Estimates, from a fitted model

Table. ML-estimated lattice thermal conductivity [W m⁻¹ K⁻¹].
Cu0.75Ag0.25InTe2, 2.20
AlCrMn2, 16.0
Ba5Te4Se (P3m1), 4.14
Li2HgSnTe4 (I-42m), 0.76
SnCoRu, 3.93
Eu9BSb3N7, 2.02
Mn6NiOs, 9.9
Nb0.8CoSb0.4As0.6, 4.77
Pb0.9Sn0.1S, 1.04
Ba3GaSb3, 0.81
MgRh2Bi4, 1.56
La4Cu3Ge, 2.05
Be1.05V0.97SiW0.03, 16.1
Ba3Sb3In, 0.74
ErP2Os, 6.9
EuNi0.78Bi1.768P0.312, 1.23